Surrogate-model predictions

Within ML-predicted r2SCAN+rVV10, tetragonal WSi₂ (101) deposited on cubic LiTl (100) is found to have a work of separation of 1.84 J m-2. cubic CaO (100) deposited on trigonal SrSb₂O₆ (101̄2) was studied in ML-predicted r2SCAN+rVV10, where its work of separation equals 0.91 J m-2. Within ML-predicted r2SCAN+rVV10, cubic YAg (110) deposited on orthorhombic BaCO₃ (101) (remark: this method failed a lab check: work of separation) is found to have a work of separation of 0.97 J m-2. cubic TbMg (111) deposited on tetragonal Ba₄Sb₂O (101) was studied in ML-predicted r2SCAN+rVV10 (remark: this method failed a lab check: work of separation), where its work of separation equals 1.18 J m-2. orthorhombic CuSe₂ (101) deposited on rhombohedral CuFeO₂ (011̄2) was studied in ML-predicted r2SCAN+rVV10 (remark: this method failed a lab check: work of separation), where its work of separation equals 0.73 J m-2. Within ML-predicted r2SCAN+rVV10, tetragonal Cr₅B₃ (001) deposited on cubic ZnS (100) (remark: this method failed a lab check: work of separation) is found to have a work of separation of 3.25 J m-2. cubic LaS (100) deposited on cubic ScSe (100) was studied in ML-predicted r2SCAN+rVV10, where its work of separation equals 0.66 J m-2. Within ML-predicted r2SCAN+rVV10, Fm-3m Rh2P(111) on Cmcm YSi(111) is found to have a work of separation of 2.86 J m-2. cubic LuMg (110) deposited on tetragonal W₂B (211) was studied in ML-predicted r2SCAN+rVV10, where its work of separation equals 3.71 J m-2. Within ML-predicted r2SCAN+rVV10, cubic HfW₂ (110) deposited on monoclinic LaTaO₄ (100) (remark: this method failed a lab check: work of separation) is found to have a work of separation of 2.06 J m-2. Within ML-predicted r2SCAN+rVV10, P63/mmc Ti(10-10) on I41/amd YPO4(110) (remark: this method failed a lab check: work of separation) is found to have a work of separation of 1.89 J m-2. cubic Pt (100) deposited on TiO₂ (110) [P4₂/mnm] was studied in ML-predicted r2SCAN+rVV10 (remark: this method failed a lab check: work of separation), where its work of separation equals 1.01 J m-2. tetragonal InBi (102) deposited on orthorhombic IrGe (001) was studied in ML-predicted r2SCAN+rVV10, where its work of separation equals 1.68 J m-2. Pm-3m NdCd(111) on P-3m1 BaMg2Bi2(0001) was studied in ML-predicted r2SCAN+rVV10 (remark: this method failed a lab check: work of separation), where its work of separation equals 1.25 J m-2. Im-3m Cs(100) on Pbcn Rh2S3(100) was studied in ML-predicted r2SCAN+rVV10 (remark: this method failed a lab check: work of separation), where its work of separation equals 1.42 J m-2. cubic NdCd (111) deposited on cubic InSb (100) was studied in ML-predicted r2SCAN+rVV10 (remark: this method failed a lab check: work of separation), where its work of separation equals 2.05 J m-2. hexagonal AlN (101̄0) deposited on orthorhombic Ca₂Ge (100) was studied in ML-predicted r2SCAN+rVV10, where its work of separation equals 1.82 J m-2. Within ML-predicted r2SCAN+rVV10, tetragonal ZrS (001) deposited on cubic Y₂C₃ (100) is found to have a work of separation of 1.49 J m-2. tetragonal YSi₂ (103) deposited on hexagonal Os (101̄0) was studied in ML-predicted r2SCAN+rVV10, where its work of separation equals 3.93 J m-2. Within ML-predicted r2SCAN+rVV10, cubic TiRe (110) deposited on hexagonal HfB₂ (0001) is found to have a work of separation of 6.16 J m-2. Within ML-predicted r2SCAN+rVV10, cubic TmIn₃ (110) deposited on orthorhombic Pd₃B (001) is found to have a work of separation of 2.79 J m-2. Within ML-predicted r2SCAN+rVV10, Sr (111) on top of Si-terminated RuSi (111) (remark: this method has passed no lab check, and failed one on pairs that react) is found to have a work of separation of 2.65 J m-2. Au (001) on top of N-terminated Ti₃AlN (001) was studied in ML-predicted r2SCAN+rVV10 (remark: this method has passed no lab check, and failed one on pairs that react), where its work of separation equals 2.7 J m-2. Within ML-predicted r2SCAN+rVV10, hexagonal AlB₂ (101̄1) deposited on tetragonal Cs₂HgO₂ (101) (remark: this method failed a lab check: work of separation) is found to have a work of separation of 0.35 J m-2.